cesium hafnium mercury bromide (Cs3Hf4Hg3Br25) in C2/m | ML-r2SCAN+rVV10 | n-type DOS effective mass: 2.11 m₀
Ca2PoCl2 in P-3m1 | ML-r2SCAN+rVV10 | n-type DOS effective mass: 1.18 m₀